Machine-learning estimates, not calculations

surrogate r2SCAN+rVV10 gives Ce(111) on MgF2(110) (rutile structure) (remark: this method failed a lab check: a work of adhesion's change between two substrates) a reversible work per unit area to separate the interface into two free surfaces of 0.9 J m⁻².